# Neural-network predictions for materials that may not exist

crystal; space group; theory; interband ε2 (1.5 eV)
Ra2MoN3; Cmce; ML-r2SCAN; 2.83
SrNiCuSi; R3m; ML-r2SCAN; 11.4
Y3Rh2Al3; Cmcm; ML-r2SCAN; 21.2
Sr2Sc3AlSe2; Cmcm; ML-r2SCAN+rVV10; 12.7
Au3GeSb; C2/m; ML-r2SCAN; 32.1
PdGeAs4; P2_1/c; ML-r2SCAN; 32.1
Fe7ZnN2; P4/mmm; ML-r2SCAN; 21.7
SrIn5Al2; Immm; ML-r2SCAN; 41.9
SrMgRh; P-62m; ML-r2SCAN; 23.2
AgAu3Pd; P2_1/m; ML-r2SCAN; 13.0
Y2TiGe6; P4mm; ML-r2SCAN; 31.4
Rh4Sn; I4/m; ML-r2SCAN; 50.7